ML estimates for materials that may not exist

| Crystal | Method | Remark | Effective work function (EWF) [eV] |
|---|---|---|---|
| a-HfSiO₄–largely disordered Pb interface | ML-r²SCAN | a learned potential made the glass; this method failed a lab check | 4.22 |
| a-ZrO₂–NiTi interface | ML-r²SCAN | a learned potential made the glass; this method failed a lab check | 3.84 |
| a-HfSiO₄–CaNb interface, interfacial oxygen 7 nm⁻² | ML-r²SCAN | a learned potential made the glass; this method failed a lab check | 3.64 |
| a-ZrO₂–AlOs interface | ML-r²SCAN | a learned potential made the glass; this method failed a lab check | 3.88 |